A fitted model's guesses for known or invented materials (not calculations):

With ML-r2SCAN meta-GGA, we obtain for Cu alloyed with Ga (T = 400 K) a segregation free energy at grain boundaries (ΔF_seg) of -0.23 eV. With ML-r2SCAN+rVV10, we obtain for Ba3PCl3 in Pm-3m, cubic a hole mass of 0.45 m_0. With ML-r2SCAN+rVV10, we obtain for Na2Sr6SnGeSe3S3 in P-1, triclinic (temperature: 300) an average lattice thermal conductivity κL at 300 K without isotope scattering (Boltzmann transport equation, r2SCAN) of 2.29 W/(m·K). Calculations on non-crystalline 60.1ZnO-28SiO2-8.3SnO2-3.6In2O3 (mol%) with ML-r2SCAN+rVV10 (remark: a learned potential made the glass) yield a density of 4.79 g/cm^3. Calculations on non-crystalline 55ZrO2-24PbO-21HfO2 (mol%) with ML-r2SCAN+rVV10 (remark: a learned potential made the glass) yield a modulus of elasticity of 96 GPa. With ML-r2SCAN+rVV10, we obtain for a (11-2)-oriented GeN2 surface in C2/m, monoclinic (from the bulk band edges) an IP of 5.84 eV. With ML-r2SCANh, we obtain for Sr7PbTi16O40 in Fmm2, orthorhombic an estimated energy gap of 3.92 eV. Calculations on Cu3Mn4S8 in R3m with ML-r2SCAN meta-GGA yield a Drude plasma frequency of 1.96 eV. With ML-HSE06 hybrid DFT, we obtain for KLi2YI6 in R3, rhombohedral an estimated energy gap of 4.36 eV. Calculations on amorphous In13Te54Se33 with ML-r2SCAN+rVV10 (remark: a learned potential made the glass) yield a density of 5.52 g/cm^3. Calculations on CsAuSi2Cl6 in Pa-3, cubic with ML-r2SCAN meta-GGA yield a bulk elastic modulus of 8.2 GPa. With an ML model of a dielectric-dependent hybrid + SOC, we obtain for the KxAg1−xSbO3 (x = 0.5)/KTaxNb1−xO3 (x = 0.25) heterojunction, pseudomorphic on LaScO3(001) (remark: this method failed a lab check) a barrier height for holes going from K0.5Ag0.5SbO3 to KTa0.25Nb0.75O3 of 0.34 eV. With ML-r2SCAN+rVV10, we obtain for non-crystalline 71.8Al2O3-10Sc2O3-18.2HfO2 (mol%) (remark: a learned potential made the glass) a modulus of elasticity of 155 GPa. Calculations on C4H6NaN3O3S in P-1, triclinic with ML-r2SCAN+rVV10 yield a hole mass of 9.7 m_0. With ML-r2SCAN meta-GGA, we obtain for cobalt triarsenide in Im-3, cubic an estimated energy gap of 0.22 eV. With ML-r2SCAN meta-GGA, we obtain for Ag4Au3Sb in Immm, orthorhombic a Drude plasma frequency of 6.07 eV. With ML-r2SCAN with HSE06's shift, we obtain for non-crystalline 37Y2O3-51.9ZrO2-11.1Al2O3 (mol%) (remark: a learned potential made the glass; this method failed a lab check) an estimated E_Tauc of 5.35 eV. With ML-r2SCAN and r2SCAN+rVV10, we obtain for Sr6Te5Se in C2/m, monoclinic a high-frequency relative permittivity of 5.27. With ML-r2SCAN+rVV10 with HSE06 band edges, we obtain for hexagonal BN (0001) on tetragonal BaTiO3 (210) a barrier height for holes going from BN to BaTiO3 of 0.13 eV. With ML-r2SCAN meta-GGA, we obtain for a neutral Ni vacancy defect (v_Ni) in HfNi2P2 in I4/mmm, tetragonal (μ_Ni at the Ni-rich limit) a defect formation enthalpy ΔHf of 0.08 eV. Calculations on non-crystalline Ga26Mg15Sb59 with ML-r2SCAN meta-GGA (remark: a learned potential made the glass) yield a zero-frequency dielectric constant of 23.8. Calculations on amorphous Ge36Sn3Se31Te30 with ML-r2SCAN meta-GGA (remark: a learned potential made the glass) yield a zero-frequency dielectric constant of 20.3. Calculations on amorphous Ca74Zn26 oxide with ML-r2SCAN meta-GGA (remark: a learned potential made the glass) yield a zero-frequency dielectric constant of 13.5. With ML-r2SCAN meta-GGA, we obtain for an amorphous SiO2/HfO2 stack with an oxide layer whose cations are 50% calcium and 50% radium (remark: a learned potential made the glass; this method failed a lab check; the HfO2 is largely crystalline) a threshold voltage shift ΔVth of -1.051 V.